Estimated by a model fitted to DFT

- C (Fd-3m), Kᵢ–S_C center: estimated HSE06 hybrid DFT binding energy (positive if they attract) (Fermi level at the valence band's top) -2.25 eV
- α-quartz SiO₂ (P3₂21), Naᵢ–Cuᵢ center: ML-estimated HSE06 hybrid DFT binding energy (positive if they attract) (Fermi level at the valence band's top) -1.44 eV
- β-Ga₂O₃, Mo_Ga–Fe_Ga center: ML-HSE06 hybrid DFT (remark: shallow levels aren't counted) transition level above valence band (+3/+2) 1.24 eV
- GaN (P6₃mc), B hopping between interstitial positions, wurtzite, charge state -1: estimated HSE06 hybrid DFT migration barrier 1.84 eV
- monoclinic HfO2 (P21/c), Te on O's site next to interstitial C: estimated HSE06 hybrid DFT (remark: shallow levels aren't counted) transition level above valence band (+6/+4) 1.05 eV
- monoclinic ZrO₂, Liᵢ–Cl_O center: ML-predicted HSE06 hybrid DFT binding energy (positive if they attract) (Fermi level at the conduction band's bottom) 0.31 eV
- HfSiO4 (I41/amd), Al on Si's site next to interstitial Ni: ML-estimated HSE06 hybrid DFT binding energy (positive if they attract) (Al_Si(-1) + Ni_i(+3) → Al_Si–Ni_i(+2)) 1.88 eV
- 4H-SiC (P63mc), F on Si's site next to a vacancy of C: estimated HSE06 hybrid DFT binding energy (positive if they attract) (F_Si(-1) + v_C(0) → F_Si–v_C(-1)) 3.91 eV
- c-BN, Liᵢ–Feᵢ center: estimated HSE06 hybrid DFT binding energy (positive if they attract) (Fe_i(+1) + Li_i(+1) → Fe_i–Li_i(+2)) -0.38 eV
- ZB InP, F_P–C_P center: ML-estimated HSE06 hybrid DFT binding energy (positive if they attract) (C_P(-1) + F_P(+2) → C_P–F_P(+1)) 0.71 eV
- theta-Al₂O₃, Ti_Al–Ga_Al center: ML-predicted HSE06 hybrid DFT binding energy (positive if they attract) (between neutral defects) 0 eV
- diamond cubic Si, I_Si–C_Si center: ML-HSE06 hybrid DFT (remark: shallow levels aren't counted) transition level below conduction band (+2/+1) 0.91 eV
- molybdenite (MoS₂) (P6₃/mmc), V_S–Hf_Mo center: ML-estimated HSE06 hybrid DFT (remark: shallow levels aren't counted) transition level above valence band (0/-1) 0.11 eV
- zincblende ZnSe (F-43m), V_Se–Al_Zn center: ML-predicted HSE06 hybrid DFT binding energy (positive if they attract) (Al_Zn(+1) + v_Se(+2) → Al_Zn–v_Se(+3)) -0.83 eV
- zincblende ZnS, Zr_Zn–P_Zn center: ML-estimated HSE06 hybrid DFT binding energy (positive if they attract) (between neutral defects) 1.08 eV
- cubic GaP, Zr_Ga–Mg_Ga center: ML-estimated HSE06 hybrid DFT (remark: shallow levels aren't counted) transition level above valence band (0/-1) 2.14 eV